Estimates, from a fitted model

ML-estimated temperature of fusion [kelvin]:
Ge3Ni4 1200
InH3S3 550
RbHg5I11 550
Tb26Mg9Ru8 1100
Cs3EuBr6 930
Yb4Ag6As3H3O18 1300
Na2AlTlMoF10 870
KSCO 610
La3FeF11 1300
CaMgF4 1300
NaTcS4 840
ZrSbSn 1600
CuGeZr2S6 1300
KYCdTe3 1300
CdLiAs 1200
indium titanate 2000
GdAl 1500
KLi2DyO3 1500
Bi2TeRh3S 1200
IF 350
Ba2NBr 1400
KPd2F5 980
SeF4 250
SmI9N4 510
Ba2Mg(LaO3)2 2000
Ce26Co8Pt9 1100
K3NdTi2Br14 660
CsSb3Te5 840
Cs2SiS3 990
YSb2 1500
Cs3Sm3Si2Se10 1300
BaIn2GeS6 [R3] 1300